Machine-learning estimates, not calculations

At the surrogate HSE06 level, substitutional Te on the O sublattice diffusing with a O vacancy, q = +2 in Al2O3 (corundum) shows a long-range migration barrier of 3.25 eV.

At the surrogate HSE06 level, S occupying one O site with Fe at an interstitial site as its nearest neighbour in crystalline InGaZnO4, with Ga and Zn ordered in rows (remark: shallow levels aren't counted) shows an energy of the +1/0 transition above the valence band top of 2.88 eV.

At the ML-HSE06 level, an extra, interstitial N atom beside substitutional N on the O sublattice in bixbyite Y2O3 (remark: shallow levels aren't counted) shows a transition level above valence band (+6/+4) of 0.38 eV.

At the surrogate HSE06 level, the In_Ga-Se_O pair in β-Ga2O3 in C2/m shows a binding energy at E_F = mid-gap of -0.1 eV.

According to ML-HSE06, niobium on the scandium site paired with nickel substituting for scandium in cubic Sc2O3 in Ia-3 has a binding energy (positive if they attract) (Nb_Sc(0) + Ni_Sc(-2) → Nb_Sc–Ni_Sc(-2)) of 0.5 eV.

At the estimated r2SCAN level, interstitially diffusing Ti with charge +1 in ZnSe (zinc-blende) shows a kinetic barrier to long-range diffusion of 1.34 eV.

According to ML-r2SCAN, C on the As site paired with a As vacancy [0] in AlAs (zinc-blende) has a diffusion barrier of 2.61 eV.

At the ML-predicted HSE06 level, the Li_Al-Te_N pair in wurtzite AlN shows a binding energy of the neutral pair of 6.93 eV.

According to ML-HSE06, a complex of potassium at a silicon site and an extra, interstitial hydrogen atom in α-quartz SiO2 has a binding energy (positive if they attract) (K_Si(-2) + H_i(+1) → K_Si–H_i(-1)) of 4.06 eV.

According to surrogate HSE06, a nearest-neighbor pair of a Zr atom occupying a Si site and an Al atom occupying a Si site in β-Si3N4 has a binding energy for Al_Si(-1) + Zr_Si(0) → Al_Si–Zr_Si(-1) of -0.03 eV.

According to ML-estimated r2SCAN, Zn migration by the interstitial mechanism in Si2N2O in Cmc21 (orthorhombic, charge +1) has a hopping barrier for long-range diffusion of 0.42 eV.

According to estimated HSE06, Ca substituting for La next to Y on the Al site in rhombohedral perovskite LaAlO3 has a fixed-charge binding energy for Ca_La(0) + Y_Al(+1) → Ca_La–Y_Al(+1) of 0.59 eV.

At the surrogate HSE06 level, Se on O's site next to Te on O's site in zircon, ZrSiO4 shows a pair binding energy at total charge +1 of 0.76 eV.

According to ML-HSE06, tantalum migration by the interstitial mechanism in ZnTe in F-43m (zinc-blende, charge +3) has a kinetic barrier to long-range diffusion of 1.58 eV.

According to ML-HSE06, the nearest-neighbour configuration of F at a site normally held by O and W occupying one Ce site in ceria (CeO2) in Fm-3m has an association energy for F_O(+1) + W_Ce(-2) → F_O–W_Ce(-1) of 0.49 eV.

At the surrogate HSE06 level, a nearest-neighbor pair of interstitial Cu and an extra, interstitial C atom in MgO in Fm-3m shows a pair binding energy at total charge 0 of 1.47 eV.

According to ML-predicted HSE06, the first-neighbour pair formed by the Ni_i defect and the C_i defect in Cu2O in Pn-3m (remark: shallow levels aren't counted) has a position of the +1/0 level above the VBM of 0.61 eV.

According to surrogate HSE06, Sr substituting for Zr and Ba on the Zr sublattice on neighbouring sites in baddeleyite (ZrO2) has a stabilization energy of the pair in Ba_Zr(-2) + Sr_Zr(-2) → Ba_Zr–Sr_Zr(-4) of -0.33 eV.

According to ML-estimated HSE06, C on O's site next to interstitial H in anatase TiO2 (remark: shallow levels aren't counted) has an energy of the +3/+1 transition above the valence band top of 3.01 eV.

At the ML-predicted HSE06 level, the Y_Ga substitutional defect immediately neighbouring an interstitial F atom in hexagonal GaN (remark: shallow levels aren't counted) shows a thermodynamic charge transition level (+1/0) from the valence band of 0.62 eV.

According to ML-HSE06, As on O's site next to B on La's site in hexagonal La2O3 has a E_B (neutral) of 1.67 eV.

At the ML-predicted HSE06 level, interstitial Cu in the first coordination shell of W occupying one C site in 4H-SiC shows a binding energy (positive if they attract) (W_C(0) + Cu_i(-1) → W_C–Cu_i(-1)) of 1.01 eV.

At the ML-HSE06 level, zinc on the calcium site next to a calcium vacancy in fluorite CaF2 shows a binding energy at E_F = the conduction band's bottom of -1.08 eV.

According to estimated HSE06, Fe on the Hf sublattice in the first coordination shell of the Cu interstitial in monoclinic HfO2 in P21/c has a complex binding energy for total charge 0 of 1.02 eV.